PbTi$_{0.25}$Ge$_{0.75}$O$_3$/LaAl$_{0.25}$Lu$_{0.75}$O$_3$ heterojunction, (001) orientation, at the in-plane lattice constant of PbSnO$_3$
functional: an ML model of a dielectric-dependent hybrid+SOC
remark: this method failed a lab check
electron barrier from the first layer into the second: 3.49 eV

In$_{0.375}$Al$_{0.5}$Ga$_{0.125}$N/AlGaN (18.75% Al) heterojunction, (0001) orientation, at the in-plane lattice constant of GaN
functional: ML-HSE06+SOC
remark: this method failed a lab check
electron barrier from the first layer into the second: 0.73 eV

NbNi$_2$TeSe bilayer
functional: ML-r2SCAN+rVV10
remark: this method failed a lab check
work of separation: 0.375 J/m²

Co$_3$CuO$_6$ (space group Cmme)
functional: ML-DFT (r2SCAN)
shear modulus: 89 GPa

C$_3$CoLa$_4$ (space group Pm$\bar{3}$m)
functional: ML-DFT (r2SCAN)
plasma frequency: 2.30 eV

AgAlMg$_2$Se$_4$ (space group Cm), Mg$_{Al}$ defect
functional: ML-DD-RSH-CAM
remark: further charges may be stable
transition level above valence band (0/-1): 0.60 eV

Ti5MoSe13 (space group P21/c)
functional: ML-hybrid DFT (HSE06)
estimated band gap: 0.00 eV

R3m KNO3(11-20) on C2/c BiVO4(010)
functional: ML-r2SCAN+rVV10 with HSE06 band edges
valence offset (film less substrate): -0.86 eV

N-doped Pd at 600 K
functional: ML-DFT (r2SCAN)
free energy of segregation to grain boundaries: -0.36 eV

FeCoB (space group Fmmm), (101) surface
functional: ML-DFT (PBEsol)
work function: 4.60 eV

Al$_3$Ga$_5$Pt$_{11}$Y$_3$Zr$_2$ (space group P$\bar{6}$2m)
functional: ML-DFT (r2SCAN)
plasma frequency: 3.21 eV

F$_5$LiMn (space group Pmmn)
functional: ML-r2SCAN+U
hole mass: 6.6 m_e